Estimated by a model fitted to DFT

When a pair made of a Lu atom occupying a Hf lattice site and a P atom occupying an O lattice site in baddeleyite-type HfO2 is calculated with ML-estimated HSE06 hybrid DFT, the binding energy (positive if they attract) (Lu_Hf(-1) + P_O(+2) → Lu_Hf–P_O(+1)) is 0.79 eV.
When diffusion of interstitial F in rocksalt TiC [Fm-3m, #225] is calculated with estimated r2SCAN meta-GGA, the migration barrier is 2.23 eV.
When a pair made of a Se atom occupying an O lattice site and a Te atom occupying an O lattice site in cassiterite (SnO2) is calculated with ML-HSE06 hybrid DFT, the binding energy (positive if they attract) (Se_O(+2) + Te_O(+4) → Se_O–Te_O(+6)) is -0.06 eV.
We ran ML-HSE06 hybrid DFT on interstitial Be next to interstitial N in 4H-SiC [P63mc] (remark: shallow levels aren't counted) and found that its transition level above valence band (+1/-1) is 2.89 eV.
When a pair made of a Be substitutional and a Be substitutional in diamond (C) is calculated with ML-HSE06 hybrid DFT (remark: shallow levels aren't counted), the transition level above valence band (0/-1) is 1.9 eV.
We ran estimated HSE06 hybrid DFT on the Li–vacancy pair moving on the Ga sublattice in wurtzite GaN [P6_3mc, #186] (q = -5) and found that its migration barrier is 1.92 eV.
When a pair made of a Mg atom occupying a B lattice site and the N vacancy in h-BN [P6_3/mmc, #194] is calculated with surrogate HSE06 hybrid DFT (remark: shallow levels aren't counted), the transition level above valence band (0/-1) is 4.35 eV.
We ran ML-HSE06 hybrid DFT on a pair made of a Sn atom occupying a Ca lattice site and the Ca vacancy in alpha-CaF2 (remark: shallow levels aren't counted) and found that its transition level above valence band (0/-2) is 6.02 eV.